ML-DFT-r2SCAN gives Rb6Na4Zr2Pt3O15 [Pnma] an effective mass of holes of 9 m₀.
ML-r2SCAN+rVV10 gives C7H14Hf2O4 [P-1] an effective mass of holes of 6 m₀.
ML-r2SCAN+rVV10 predicts that Cs4CdTe3 [P42/mnm] has an effective mass of holes of 2.9 m₀.
ML-r2SCAN+rVV10 gives Cs2Ba2SbP [Cmm2] an effective mass of holes of 1.4 m₀.
ML-r2SCAN, averaged at 300 K, over all directions predicts that CaGe2O5 [C2/c] has an average hole effective mass of 3 m₀.
ML-DFT-r2SCAN gives Cs15Re5C8O12 [I-42m] an effective mass of holes of 12 m₀.
ML-r2SCAN+rVV10 predicts that Sr5Ca3Te8 [R-3m] has an effective mass of holes of 0.6 m₀.
ML-r2SCAN+rVV10 gives Ag2ScInTe4 [I-42m] an effective mass of holes of 1.0 m₀.
ML-DFT-r2SCAN predicts that LiTaFeGe [F-43m] has an effective mass of holes of 0.9 m₀.
ML-r2SCAN+rVV10 predicts that C4F7Br3O [P21/c] has an effective mass of holes of 8 m₀.
ML-DFT-r2SCAN predicts that CaZn2O3 [R-3m] has an effective mass of holes of 1.6 m₀.
ML-r2SCAN, without spin-orbit coupling, averaged at 300 K, over all directions predicts that LiZn2InTe4 [I-42m] has an average hole effective mass of 0.6 m₀.
ML-r2SCAN+U predicts that NiSc2GeO6 [R3] has an effective mass of holes of 9 m₀.
ML-r2SCAN+rVV10 predicts that TlICl4 [C2/c] has an effective mass of holes of 4 m₀.
ML-r2SCAN+U gives Mo3O7 [C2/c] an effective mass of holes of 2.2 m₀.
ML-DFT-r2SCAN gives Ra2CdHg4PbF16 [I4/mmm] an effective mass of holes of 4 m₀.
ML-DFT-r2SCAN gives Li6Ti2O7 [P-1] an effective mass of holes of 2.8 m₀.
ML-r2SCAN+U predicts that Ta2Cr4Mo12O27 [Cm] has an effective mass of holes of 10 m₀.
ML-r2SCAN+rVV10 predicts that C3H6MnN4O4 [Pca21] has an effective mass of holes of 20 m₀.
ML-r2SCAN+rVV10, averaged at 300 K predicts that Ca4ZnO5 [I4] has an average hole effective mass of 2.9 m₀.
ML-DFT-r2SCAN predicts that DyS2 [P21/c] has an effective mass of holes of 0.4 m₀.
ML-DFT-r2SCAN predicts that AgBTe2 [I-42d] has an effective mass of holes of 0.4 m₀.
ML-r2SCAN+rVV10 predicts that BaAg2TeSe [P3m1] has an effective mass of holes of 0.6 m₀.
ML-r2SCAN+U+rVV10 gives PbMgMnCl6 [P-31c] an effective mass of holes of 1.7 m₀.
ML-DFT-r2SCAN predicts that NbRuAs [F-43m] has an effective mass of holes of 0.6 m₀.
ML-DFT-r2SCAN gives Ba3LiMnCo6O16 [Cmcm] an effective mass of holes of 8 m₀.
ML-DFT-r2SCAN gives Li4ZnTeO6 [C2] an effective mass of holes of 3.0 m₀.
ML-DFT-r2SCAN predicts that BaSr2Bi2O6 [I4/mmm] has an effective mass of holes of 0.4 m₀.
ML-DFT-r2SCAN gives PbZn2(YbO3)2 [Pccn] an effective mass of holes of 2.5 m₀.
ML-DFT-r2SCAN gives Ca4ScGa2AlO10 [P21/c] an effective mass of holes of 2.3 m₀.
ML-r2SCAN+rVV10 gives Rb2Nb3Cl9 [C2/m] an effective mass of holes of 6 m₀.
ML-DFT-r2SCAN predicts that Cs2NaTlMo2O8 [P-3m1] has an effective mass of holes of 4 m₀.